These calculated values have been blurred a little, so none is exact.

For the O(N)-V(Al) associate in w-AlN, the transition level ε(-1/0) measured from the VBM expected from approximate PBE0 is 2.22 eV.
We consider the F(O)-V(Sc) associate in cubic Sc₂O₃ (remark: the host may rearrange around F_O–v_Sc(+2); the host may rearrange around F_O–v_Sc(+1)), for which the approximate r2SCAN transition level ε(+1/+2) measured from the VBM is -0.11 eV.
Property: transition level ε(-1/+1) measured from the VBM; system: Ca on Hf's site next to interstitial Li in monoclinic HfO2 (P21/c) (remark: the host may rearrange around Ca_Hf–Li_i(+1)); approximate r2SCAN value: 0.2 eV.
The approximate r2SCAN prediction for the transition level ε(-2/0) measured from the VBM of the N(O)-Hᵢ associate in cubic Y₂O₃ (Ia-3) is about 4.01 eV.
Approximate PBE0 puts the transition level ε(-4/-2) measured from the VBM for the V(O)-V(O) associate in wurtzite BeO (P6₃mc) (remark: v_O–v_O(-4) may not be converged) at about 9.17 eV.
In the case of the Hf(Al)-Mg(Al) associate in wurtzite AlN (P6₃mc), the transition level ε(-1/0) measured from the VBM from approximate HSE06 is about 5.5 eV.
With the approximate r2SCAN functional, the transition level ε(-2/0) measured from the VBM for the Mg(Hf)-Si(Hf) associate in HfZrO₄ (Pc, an ordered alloy) (remark: the host may rearrange around Mg_Hf–Si_Hf(0)) works out to 0.76 eV.
If approximate r2SCAN is used for the F(O)-V(Ge) associate in quartz-type GeO₂ (remark: F_O–v_Ge can rearrange into a lower defect), the resulting transition level ε(-1/0) measured from the VBM is 1.8 eV.
Note on F(O) in zircon-type HfSiO₄ (remark: the host may rearrange around F_O(-1)): transition level ε(-1/+1) measured from the VBM with approximate PBE0 is about 5.68 eV.
Checked the approximate PBE0 transition level ε(-1/0) measured from the VBM for the C(Si)-Sn(Si) associate in α-quartz SiO₂ (P3₂21) (remark: the host may rearrange around C_Si–Sn_Si(-1)) and got about 6.50 eV.
Result for the P(Si)-V(Si) associate in 3C-SiC (remark: P_Si–v_Si(+1) can rearrange into a lower defect; P_Si–v_Si can rearrange into a lower defect), approximate HSE06 level, transition level ε(0/+1) measured from the VBM: about 0.23 eV.
Within the approximate r2SCAN approximation, the transition level ε(+2/+3) measured from the VBM for the Al(Y)-Si(Y) associate in bixbyite Y₂O₃ (remark: the host may rearrange around Al_Y–Si_Y(+3)) takes the value about 0.23 eV.
Density functional theory with approximate HSE06 puts the transition level ε(-2/-1) measured from the VBM for the N(S)-Ti(Mo) associate in 2H-MoS₂ at 0.96 eV.
Within approximate HSE06, the transition level ε(-2/0) measured from the VBM for the N(O)-Si(Al) associate in α-Al₂O₃ (R-3c) comes to about 7.7 eV.
The short answer is that the approximate r2SCAN transition level ε(0/+2) measured from the VBM for Si on Al's site next to Si on Al's site in zinc-blende AlAs (F-43m) is about 1.46 eV.
At the approximate r2SCAN level, the transition level ε(-2/-1) measured from the VBM for As on Ga's site next to Cu on Ga's site in zinc-blende GaAs (F-43m) (remark: at or just beyond a band edge in HSE06) is 1.46 eV.
